Rough figures, taken from calculations and perturbed at random

approximate HSE06 gives C substituting for O paired with Zn substituting for Al (CO–ZnAl) in sapphire (Al2O3) (remark: C_O–Zn_Al(-2) is lower with its parts further apart; C_O–Zn_Al(-3) has rearranged away from the named sites) a (-2/-3) charge transition level above the VBM of 5.07 eV.
approximate HSE06 predicts that Ca substituting for Ga paired with Zn substituting for Ga (CaGa–ZnGa) in monoclinic Ga2O3 has a (0/-1) charge transition level above the VBM of 0.85 eV.
approximate HSE06 predicts that Sr substituting for Hf paired with Ta substituting for Hf (SrHf–TaHf) in hafnium zirconium oxide HfZrO4 in Pc, No. 7 (chemically ordered alloy) (remark: some electrons of Sr_Hf–Ta_Hf(-5) may be the host's own; Sr_Hf–Ta_Hf(-5) may not be converged; Sr_Hf–Ta_Hf(-6) can rearrange into a lower defect; some electrons of Sr_Hf–Ta_Hf(-6) may be the host's own; Sr_Hf–Ta_Hf(-6) may not be converged) has a (-5/-6) charge transition level above the VBM of 5.29 eV.
approximate HSE06 predicts that B on the N site paired with a H interstitial (B_{N}–H_{i}) in hexagonal BN has a (0/-1) charge transition level above the VBM of 2.78 eV.
approximate HSE06 gives Ge substituting for Si paired with a Si vacancy (GeSi–VSi) in β-Si3N4 in P63/m, No. 176 (remark: Ge_Si–v_Si can rearrange into a lower defect) a (-1/-2) charge transition level above the VBM of 1.34 eV.
approximate HSE06 gives Al substituting for Hf paired with Si substituting for Hf (AlHf–SiHf) in ferroelectric orthorhombic HfO2 (remark: the host may rearrange around Al_Hf–Si_Hf(+1)) a (+1/0) charge transition level above the VBM of 0.7 eV.
approximate HSE06 gives Ca substituting for Ga paired with In substituting for Ga (CaGa–InGa) in wurtzite GaN a (+1/0) charge transition level above the VBM of -0.35 eV.
approximate HSE06 predicts that Ga substituting for Sn paired with In substituting for Sn (GaSn–InSn) in rutile SnO2 (remark: the host may rearrange around Ga_Sn–In_Sn(0)) has a (0/-1) charge transition level above the VBM of 1.04 eV.
approximate HSE06 gives Ge on Y's site next to N on O's site in cubic Y2O3 in Ia-3 a (0/-2) charge transition level above the VBM of 3.77 eV.
approximate HSE06 gives F on O's site next to N on O's site in cubic Sc2O3 in Ia-3 a (0/-1) charge transition level above the VBM of 6.07 eV.
approximate HSE06 predicts that B substituting for Ga paired with an As vacancy (BGa–VAs) in cubic GaAs (remark: B_Ga–v_As can rearrange into a lower defect) has a (+3/+1) charge transition level above the VBM of -0.02 eV.
approximate HSE06 predicts that Zn substituting for Ga paired with a P vacancy (ZnGa–VP) in cubic GaP has a (0/-1) charge transition level above the VBM of 1.54 eV.
approximate HSE06 gives Al on Zn's site next to Sn on Ga's site in InGaZnO4 in P2/m (an ordered alloy) (remark: at or just beyond a band edge in HSE06) a (+2/0) charge transition level above the VBM of 3.28 eV.
approximate HSE06 predicts that B substituting for Al paired with Mg substituting for Al (BAl–MgAl) in 2H-AlN has a (+1/0) charge transition level above the VBM of 0.71 eV.
approximate HSE06 gives Ge substituting for La paired with a La vacancy (GeLa–VLa) in A-type La2O3 (remark: the host may rearrange around Ge_La–v_La(+1); the host may rearrange around Ge_La–v_La(0); Ge_La–v_La can rearrange into a lower defect) a (+1/0) charge transition level above the VBM of 1.63 eV.
approximate HSE06 gives P on C's site next to S on C's site in 4H-SiC in P63mc a (+1/0) charge transition level above the VBM of 3.09 eV.
approximate HSE06 gives As on Te's site next to a vacancy of Cd in zinc-blende CdTe in F-43m (remark: As_Te–v_Cd(+2) can rearrange into a lower defect; the host may rearrange around As_Te–v_Cd(-1); As_Te–v_Cd can rearrange into a lower defect) a (+2/-1) charge transition level above the VBM of 0.88 eV.
approximate HSE06 gives Sn substituting for In paired with an In vacancy (SnIn–VIn) in CuAu-type InGaAs2 (chemically ordered alloy) (remark: Sn_In–v_In can rearrange into a lower defect) a (0/-1) charge transition level above the VBM of 0.37 eV.
approximate HSE06 predicts that Ag substituting for Zn paired with Na substituting for Zn (AgZn–NaZn) in cubic ZnS has a (0/-1) charge transition level above the VBM of 0.85 eV.
approximate HSE06 predicts that Ga on Si's site next to Mg on Si's site in α-quartz SiO2 in P3221 has a (0/-1) charge transition level above the VBM of 2.62 eV.
approximate HSE06 predicts that interstitial Si in diamond cubic Si in Fd-3m has a (0/-1) charge transition level above the VBM of 1.2 eV.
approximate HSE06 predicts that Al on Mg's site next to interstitial H in MgO in Fm-3m has a (+2/0) charge transition level above the VBM of 4.21 eV.
approximate HSE06 predicts that Zn vacancy in zinc-blende ZnSe in F-43m has a (-1/-2) charge transition level above the VBM of 0.51 eV.
approximate HSE06 predicts that B on Si's site next to P on Si's site in Si2N2O in Cmc21 has a (+1/0) charge transition level above the VBM of -0.24 eV.
approximate HSE06 gives N substituting for Te paired with a Te vacancy (NTe–VTe) in sphalerite ZnTe (remark: the host may rearrange around N_Te–v_Te(-1); N_Te–v_Te can rearrange into a lower defect) a (+1/-1) charge transition level above the VBM of 0.99 eV.
approximate HSE06 predicts that F substituting for O paired with Ti substituting for Hf (FO–TiHf) in zircon-type HfSiO4 has a (-1/-3) charge transition level above the VBM of 6.75 eV.
approximate HSE06 gives F substituting for O paired with Si substituting for Al (FO–SiAl) in rhombohedral LaAlO3 (remark: at or just beyond a band edge in HSE06) a (+2/0) charge transition level above the VBM of 5.38 eV.
approximate HSE06 gives F substituting for O paired with Nb substituting for Zr (FO–NbZr) in monoclinic ZrO2 a (+1/0) charge transition level above the VBM of 4.25 eV.
approximate HSE06 gives P substituting for Si paired with P substituting for Si (PSi–PSi) in ZrSiO4 in I41/amd, No. 141 (remark: some electrons of P_Si–P_Si(-4) may be the host's own; P_Si–P_Si(-4) may not be converged) a (-2/-4) charge transition level above the VBM of 6.03 eV.
approximate HSE06 gives As on C's site next to P on C's site in C in Fd-3m (remark: As_C–P_C(0) has rearranged away from the named sites; the host may rearrange around As_C–P_C(0)) a (+2/0) charge transition level above the VBM of 2.85 eV.
approximate HSE06 predicts that B substituting for Ge paired with a Si vacancy (BGe–VSi) in zinc-blende SiGe (chemically ordered alloy) has a (+1/0) charge transition level above the VBM of 0.34 eV.